Formula  Symmetry  Case  Theory  Remark  Result
Ta4Nb5Rh2  C2/m  -  ML-DFT (r2SCAN)  -  reflectance (450 nm) 58.7 %
SrMn2(P2O7)2  P-1, no. 2  -  ML-r²SCAN+U  -  isochoric specific heat at 298 K 0.621 J/(g K)
Mg2TeS  Pmmn  -  ML-r²SCAN shifted to the HSE06 gap  -  Abbe number 12.7
ScGe2Te7As5Pt4  R3m, no. 160  -  ML-r²SCAN+rVV10  -  interband ε2 (1.25 eV) 24.6
YBi2O4I  P4/mmm, no. 123  -  ML-DFT (r2SCAN)  -  r2SCAN gap without the coupling 1.80 eV
Sc6AgTe2  Pbca, no. 61  -  ML-DFT (r2SCAN)  -  elastic constant (C11) 120 GPa
Ho12VBi6SbTe2Se2  P3m1, no. 156  -  ML-r²SCAN+rVV10  -  longitudinal sound speed 3.58 km/s
amorphous germanium-silicon-selenium (56 at.% Ge, 14 at.% Si and 30 at.% Se)  -  -  ML-r²SCAN+rVV10  a learned potential made the glass  mean coordination 3.4
Ta3N5(001) covered by AlSb(111)B  -  -  ML-r²SCAN+rVV10  -  interface dipole 1.33 eV
CdZnO2  Pna21, no. 33  point defect Nd(Cd)  ML-r²SCAN with HSE06 band edges  further charges may be stable; 4f levels left out  transition level below conduction band (+1/0) 0.01 eV
Sr2La3Cu5Pt5  Cmmm  -  ML-DFT (r2SCAN)  -  universal anisotropy index 0.40
Fe3AlRh4  Pmmm, no. 47  -  ML-DFT (r2SCAN)  -  permittivity at 633 nm (ε2) 26.5
BaCs2F4  I41/a  -  ML-DFT (r2SCAN)  -  cohesive energy 4.40 eV/atom
Mg3LaFe4O12  Im-3m, no. 229  -  ML-r²SCAN+U  -  net magnetic moment 0.679 μB/atom
BaCa2Pd4Ga2  C2/m, no. 12  -  ML-DFT (r2SCAN)  -  width of hyperbolic range 0.000 eV
AuSnSbSe3  P4/nnc, no. 126  -  ML-r²SCAN+rVV10 shifted to the HSE06 gap  -  refractive index at 589 nm 4.52